Machine-learning estimates, not calculations

| crystal | method | work of separation [J/m2] |
|---|---|---|
| potassium(100) (Im$\bar{3}$m) with an iridium(110) (Fm$\bar{3}$m) overlayer | surrogate r²SCAN+rVV10 | 1.72 |
| YPt$_{2}$(111) (Fd$\bar{3}$m) with a TbHg(111) (Pm$\bar{3}$m) overlayer | surrogate r²SCAN+rVV10 | 3.77 |